Output of a DFT surrogate for known or invented materials

Q: What does ML-DFT-r2SCAN give for MgZn₂GaSe₄ in No. 11?
A: The binding energy of the hole polaron is 45 meV.

Q: What does ML-DFT-r2SCAN give for TlYP2S6 in P21?
A: The splitting of the top two valence bands is 0.091 eV.